NaCrF6 [No. 2] by ML-r2SCAN+U => average electron effective mass 14.4 m0
amorphous Ti66Pb13Zr11Si10 (at.%) by ML-DFT-r2SCAN (remark: a learned potential made the glass) => density ρ 6.07 g/cm^3
Mo [Im-3m], dilute Mg solute by ML-DFT-r2SCAN => heat of solution with respect to the pure elemental solute 0.80 eV
amorphous Ge31Si7Te47Se15 (at.%) by ML-r2SCAN+rVV10 (remark: a learned potential made the glass) => E_form -0.02 eV/atom
Sr2AgAu3Ge4 [No. 115] by ML-DFT-r2SCAN => bulk modulus B 79 GPa
Sc6SiPtSe2O2 [I4mm], (100) surface by ML-r2SCAN+rVV10 => specific surface energy 1.14 J/m^2
As4S4 [P21/c], interstitial H by an ML model of the study of a defect (r2SCAN+rVV10, against HSE06's band edges) (remark: further charges may be stable) => defect formation energy at mid-gap under the most favorable growth conditions 1.54 eV
YCu2 on Si(001) by ML-DFT-r2SCAN => interfacial energy γ -0.35 J/m^2